At the ML-HSE06 on a learned potential's paths level, Cu(i) diffusion in KCuSe [No. 194] (ion charge: 3, path: the easiest) shows an E_m of 0.22 eV. According to ML-r2SCAN on a learned potential's paths, O migration by the vacancy mechanism in Mg4IrO6 [R-3c] (path: the easiest) has an E_m of 1.35 eV. At the ML-r2SCAN on a learned potential's paths level, Ag(i) diffusion in Ag3PS4 [No. 218] (ion charge: 1, path: the easiest) shows an E_m of 0.10 eV. At the ML-r2SCAN+rVV10 on a learned potential's paths level, Cd(i) diffusion in ordered CdS0.75Se0.25 [No. 215] (ion charge: 2, path: the easiest) shows an E_m of 0.54 eV. According to ML-HSE06 on a learned potential's paths, Se(i) diffusion in CaSe [No. 225] (path: the easiest) has an E_m of 0.19 eV. According to ML-HSE06 on a learned potential's paths, Be vacancy migration in Be2ZnS3 [No. 43] (ion charge: 2, path: the easiest) has an E_m of 1.34 eV. According to ML-HSE06 on a learned potential's paths, Mo(i) diffusion in SnMo2O8 [No. 12] (ion charge: 2, path: the easiest) has an E_m of 1.55 eV. According to ML-HSE06 on a learned potential's paths, As vacancy migration in Eu3Al2As4 [No. 15] (ion charge: -3, path: the easiest) has an E_m of 0.95 eV. According to ML-HSE06 on a learned potential's paths, Ba vacancy migration in BaTaN2 [No. 64] (ion charge: 2, path: the easiest) has an E_m of 1.05 eV. At the ML-r2SCAN+rVV10 on a learned potential's paths level, Cd migration by the vacancy mechanism in Cd8S7O [F-43m] (charge: 2, path: the easiest) shows an E_m of 0.86 eV. According to ML-HSE06 on a learned potential's paths, Mg vacancy migration in Mg2GeSiN4 [No. 82] (ion charge: 2, path: the easiest) has an E_m of 0.92 eV. At the ML-HSE06 on a learned potential's paths level, interstitial vanadium diffusion in CuSnVS4 [No. 74] (ion charge: 2, path: the easiest) shows an E_m of 0.84 eV.